Surrogate-model predictions

Crystal	Symmetry	Case	Theory	Remark	Result
α-Al2O3	-	Hf on Al's site next to Sn on Al's site	ML-HSE06	-	charge-conserving binding energy for Hf_Al(0) + Sn_Al(-1) → Hf_Al–Sn_Al(-1) 1.24 eV
zinc-blende SiGe	-	Pt on Si's site next to interstitial Cu, an ordered alloy	ML-predicted HSE06	-	binding energy (positive if they attract) (Fermi level at mid-gap) 0.74 eV
HfZrO4	Pc	complex of a Cu_Zr substitution and strontium substituting for hafnium, an ordered alloy	surrogate HSE06	-	binding energy associated with Cu_Zr(-1) + Sr_Hf(0) → Cu_Zr–Sr_Hf(-1) 1.44 eV
c-In2O3	-	complex of a single Sc atom replacing In and Ga occupying one In site at nearest-neighbour separation	surrogate HSE06	-	energy gain upon Ga_In(0) + Sc_In(0) → Ga_In–Sc_In(0) -0.01 eV
wurtzite GaN	-	nearest-neighbor pair of an extra, interstitial fluorine atom and a vacant nitrogen site	estimated HSE06	shallow levels aren't counted	+2/0 transition level relative to the CBM (downward) 2.01 eV
ferroelectric orthorhombic HfO2	-	complex of a Li_Hf substitution and an O_Hf substitution	estimated HSE06	-	pair binding energy (Li_Hf(-3) + O_Hf(-2) → Li_Hf–O_Hf(-5)) -0.05 eV
bixbyite Y2O3	-	first-neighbour pair formed by the O-on-Y substitution and one P atom in place of a host O atom	ML-predicted HSE06	shallow levels aren't counted	(+2/+1) level measured from the valence band maximum 2.81 eV
diamond cubic Si	Fd-3m	nearest-neighbour pair of the Cl interstitial and interstitial O	estimated HSE06	-	binding energy, neutral complex from neutral partners 0.65 eV
4H-carborundum	-	defect pair of a F dopant on a C site and a vanadium dopant on a C site	surrogate HSE06 hybrid DFT	shallow levels aren't counted	(2+/1+) thermodynamic transition level below the conduction band edge 1.59 eV
low quartz (SiO2)	-	Li at a site normally held by Si directly beside an extra N atom between lattice sites	ML-predicted HSE06	-	stabilization energy of the pair in Li_Si(-3) + N_i(-1) → Li_Si–N_i(-4) -1.68 eV
zinc-blende GaAs	F-43m	K_Ga substitutional defect paired with an extra F atom between lattice sites at nearest-neighbour distance	estimated HSE06	-	charge-neutral pair binding energy 1.03 eV
ZnS	-	Al_int carrying total charge +3, zinc-blende	ML-HSE06	-	migration barrier 1.34 eV
2H-WSe2	-	Re on the W sublattice in the first coordination shell of the Cd-on-W substitution	ML-predicted HSE06	-	binding energy in the neutral charge state 1.34 eV
bixbyite Sc2O3	-	B_Sc-P_O pair	ML-HSE06	shallow levels aren't counted	+5/+3 ionization level above the VBM 2.16 eV
wurtzite ZnO	-	nearest-neighbor pair of O replacing a Zn atom and Ge at a Zn site	surrogate HSE06	-	binding energy of the neutral pair 2.62 eV
2H-WS2	-	1NN complex of Ti occupying one W site with an extra O atom between lattice sites	ML-estimated HSE06	-	binding energy in the neutral charge state 0.68 eV
alpha-SnO	P4/nmm	complex of the O vacancy and a Mn interstitial	ML-HSE06	shallow levels aren't counted	ε(+3/+2) above the valence band maximum 0.15 eV
monoclinic ZrO2	-	complex of Ni substituting for Zr and Zr on the O site	ML-estimated HSE06	-	binding energy at E_F = mid-gap 3.74 eV
monoclinic Ga2O3	-	complex of a sodium interstitial and an oxygen interstitial	estimated HSE06	-	binding energy (positive if they attract) (Na_i(+1) + O_i(0) → Na_i–O_i(+1)) 0.3 eV
MgO	-	P_O + V_O complex in charge state -1, rock-salt	ML-predicted r2SCAN	-	migration barrier 4.78 eV
cubic BN	-	interstitial H paired with the Mo-on-B substitution at nearest-neighbour distance	ML-estimated HSE06	-	binding energy for Mo_B(+3) + H_i(+1) → Mo_B–H_i(+4) -1.41 eV
anatase TiO2	-	Sn_Ti substitutional defect and Ga substituting for O on neighbouring sites	surrogate HSE06	-	equilibrium binding energy at the host's own trapped hole's level 0.15 eV
HfSiO4	I41/amd	first-neighbour pair formed by Mg substituting for Hf and C substituting for Si	ML-predicted HSE06	-	energy released by the reaction C_Si(+1) + Mg_Hf(0) → C_Si–Mg_Hf(+1) 0.99 eV
sinoite (Si2N2O)	-	Y on the Si sublattice paired with substitutional N on the O site at nearest-neighbour distance	ML-HSE06	-	binding energy for E_F pinned at mid-gap -1.11 eV
diamond (carbon)	-	defect pair of an interstitial vanadium atom and substitutional P	estimated HSE06	-	association energy (positive means attraction) for P_C× + vanadiumᵢ′ ⇌ (P_C–vanadiumᵢ)′ 2.62 eV
zinc-blende GaP	-	Ta atom at an interstitial site in charge state +2	ML-r2SCAN	-	rate-limiting migration barrier 1.83 eV
germanium	-	C_Ge substitutional defect immediately neighbouring the Fe_i defect	ML-predicted HSE06	-	association energy for C_Ge(0) + Fe_i(0) → C_Ge–Fe_i(0) 0.11 eV
ZrSiO4	I41/amd	Ge migration by the interstitial mechanism, zircon-type, charge +2	surrogate r2SCAN	-	hopping barrier for long-range diffusion 0.64 eV